crystal; functional; density [g/cm³]
amorphous SiAlOxNy (Si:Al = 56:44, O:N = 64:36); an ML model of a learned potential; 2.78
amorphous Ga52Se13Te35; an ML model of a learned potential; 4.92
amorphous YSiTiOxNy (Y:Si:Ti = 53:43:4, O:N = 86:14); an ML model of a learned potential; 4.11
amorphous Ge15Se40Si12Te33; an ML model of a learned potential; 4.27
amorphous As81Ta19 oxide; an ML model of a learned potential; 4.34
amorphous GeAlYOxNy (Ge:Al:Y = 64:20:16, O:N = 64:36); an ML model of a learned potential; 4.12
amorphous Si70Y30 oxide; an ML model of a learned potential; 3.10
amorphous Mg49As29La22 oxynitride with 20% N; an ML model of a learned potential; 4.38